Ho3 Te2 (#62) by ML-r²SCAN (remark: 4f levels left out) => estimated band gap Eg 0.0 eV
Dy1 O6 Sr2 Ta1 (#121) by ML-GW (G0W0 from r²SCAN) (remark: 4f levels left out) => estimated band gap Eg 6.0 eV
amorphous Ni63Pt20Al17 by ML-r²SCAN (remark: a learned potential made the glass) => E_form -0.2 eV/atom
interface of Ga0.875Al0.125Sb with Ga0.3125Al0.6875Sb on AlAs0.375Sb0.625(001) by ML-HSE06+SOC (remark: this method failed a lab check) => conduction band offset Ec(second layer) − Ec(first layer) 0.1 eV
GdZnPO (R-3m), (0001) surface by ML-r²SCAN+rVV10 => ionisation energy 4.5 eV
interface of Ga0.625In0.375As with Ge0.96875Si0.03125 on AlP(001) by ML-HSE06+SOC (remark: this method failed a lab check) => conduction band offset Ec(second layer) − Ec(first layer) 0.2 eV
AlN(10-10) with an YGa2 overlayer by ML-r²SCAN => γ_int 1.7 J m⁻²
SiO2/HfO2 (amorphous, oxide dipole layer with La/Ra = 50/50) by ML-r²SCAN (remark: a learned potential made the glass; this method failed a lab check; the HfO2 is largely crystalline) => threshold-voltage change (ΔVTH) -0.92 V
BaZr0.75Ti0.25O3/SrSnO3 on BaZr0.75Ti0.25O3(001) by an ML model of a dielectric-dependent hybrid+SOC (remark: this method failed a lab check) => valence band offset Ev(first layer) − Ev(second layer) 0.4 eV
Ra3Y2Sc4W3O21 (R-3m) by ML-GW (G0W0 from r²SCAN) => estimated band gap Eg 4.5 eV
AgMg(110) on a C-terminated WC(0001) substrate by ML-r²SCAN+rVV10 (remark: this method failed a lab check) => work of interfacial separation per unit area 3.8 J m⁻²
elemental tin (Sn) (#227), dilute solid solution of manganese by ML-r²SCAN => dissolution energy from the elemental solute 1.2 eV
amorphous La55Sc38Ge7 oxide by ML-r²SCAN+rVV10 (remark: a learned potential made the glass) => E-modulus 96 GPa
CaThB2N4 (R32) by ML-r²SCAN => static dielectric constant ε0 19
Cd3 Sc4 Si5 Zn4 (#35) by ML-r²SCAN => enthalpy of formation -0.4 eV/atom
Al4 B6 O15 (#146), Zn_Al by ML-HSE06 (remark: further charges may be stable) => (−/0) level relative to the valence band maximum 1.0 eV